Estimates, from a fitted model

ML-estimated energy gap [electron-volts]:
Li3LaN2 (P-3m1, trigonal) = 1.81
LiAl0.06In0.94Te2 = 1.85
CsDy3Se5 = 1.85
In4Sb3S = 0.33
S10Se29 = 1.99
Na3BSe3 = 2.89
Li3InAs2 = 1.09
Rb2PdSe10 = 1.47
HoBrWO4 = 3.36
Y3Cd3N5 = 1.59
Na0.12Rb1.88S = 2.81
Mg0.98Ca0.02Ti2O5 = 3.37
Cu1.51Ag0.49ZnSnS4 = 1.49
P2S2O9 = 6.02
Zn3Ag2HgSe5 = 1.19
CuPtW6C3F30 = 1.89
K2Co3P4O14 = 3.98
CrNb2Br2O11 = 2.46
CaF7GaSr (P2/c, monoclinic) = 8.82
Se0.56S0.44 = 2.12
BaMoSiO5 = 1.25
K4Ga4Si19 = 1.15
Tl0.08CdBi1.92Se4 = 0.66
Ag0.0018Cu0.1782HfSe2 = 0.79
MoSe1.5S0.5 = 1.65
Sr3GaSe4Br0.25H0.75 = 2.61
ZnHg2Br4 = 2.91
GaSnAgO4 = 2.64
Na3NdV2S8 = 1.74
BiCl6Cs1.6K0.4Na = 3.29
SrKBi5O9 = 2.80
Fe0.15Ge0.85Se = 0.95